Rough figures, taken from calculations and perturbed at random.

[approximate r2SCAN+rVV10] The separation work for the Cmmm Ta₅B₆(111)/P6₃/mmc NbSe₂(0001) interface is 1.6 J m-2.
Within the approximate r2SCAN+rVV10 approximation, the separation work for the Fm3̄m TaN(100)/Pmn2₁ Cu₂HgSiS₄(010) interface (remark: this method failed a lab check: work of separation) takes the value 1.81 J m-2.
We report the approximate r2SCAN+rVV10 separation work for the I4₁md NbP(001)/P2₁ HfZrO₄(001) [ferroelectric hafnia (100)] interface (remark: this method failed a lab check: work of separation) as 2.5 J m-2.
In the approximate r2SCAN+rVV10 description of Pm-3m ScPt3(111) on P6/mmm ZrB2(0001), the separation work is about 5.3 J m-2.
Approximate r2SCAN+rVV10 | the Fm3̄m ZrO₂(110)/I23 Bi₁₂SiO₂₀(110) interface | separation work | about 1.3 J m-2
For the P6₃mc AlN(112̄0)/P4₂/nmc ZrO₂(100) interface, the separation work expected from approximate r2SCAN+rVV10 is about 1.27 J m-2.
Approximate r2SCAN+rVV10 predicts the ideal work of separation (W_sep) for NiAl(110) on top of TaN-terminated Ta₂N(1̄21̄1) (ε-Fe2N type) to be 3.06 J m-2.
The separation work that approximate r2SCAN+rVV10 assigns to the Fm3̄m YSb(100)/Fddd RuAl₂(111) interface (remark: this method failed a lab check: work of separation) is 1.46 J m-2.
For the R3̄m PdCoO₂(011̄2)/P2₁/m TaSe₃(001) interface, the separation work expected from approximate r2SCAN+rVV10 is 0.8 J m-2.
As for the C2/c Nb₂O₅(100)/R3̄c LaAlO₃(0001) interface, the separation work with approximate r2SCAN+rVV10 comes out at 1.23 J m-2.
Entry for Pm-3m FeNi3(100) on Pnma TiSi(210): approximate r2SCAN+rVV10 separation work = about 4.6 J m-2.
Estimated ideal work of separation (W_sep) for Li(110) on top of W-terminated W₂B(001) (CuAl2 type) (approximate r2SCAN+rVV10): about 2.65 J m-2.
Approximate r2SCAN+rVV10 | the R3̄m B₆As(101̄1)/Fm3̄m RbI(100) interface | separation work | about 0.17 J m-2
The entry for F-43m HfPdSn(110) on F-43m SiC(110) records the approximate r2SCAN+rVV10 separation work as 2.7 J m-2.
Here the ideal work of separation (W_sep) for Au(111) on top of WO₃(001) (monoclinic tungsten trioxide type) (remark: this method failed a lab check: a work of adhesion's change between two substrates) is given by approximate r2SCAN+rVV10 as about 0.01 J m-2.
For the P4̄m2 InGaP₂(100) [zincblende (110)]/P6₃/mmc InGaO₃(112̄0) interface, the separation work expected from approximate r2SCAN+rVV10 is about 0.72 J m-2.
The approximate r2SCAN+rVV10 prediction for the separation work of P4mm PbTiO3(100) on Pnma Sb2S3(101) is about 0.17 J m-2.
